According to ML-DFT (r2SCAN), an isolated Zn impurity in Mn (space group P4132, no. 213) has an enthalpy of dissolution of the solute from its elemental form of -0.16 eV.
According to ML-DFT (r2SCAN), an isolated Sn impurity in Sc (space group P63/mmc, no. 194) has an enthalpy of dissolution of the solute from its elemental form of -1.77 eV.
At the ML-DFT (r2SCAN) level, an isolated Sc impurity in bct In shows an enthalpy of dissolution of the solute from its elemental form of -0.90 eV.
According to ML-DFT (r2SCAN), a dilute Mg solute in Rh (space group Fm-3m) has an enthalpy of dissolution of the solute from its elemental form of -0.83 eV.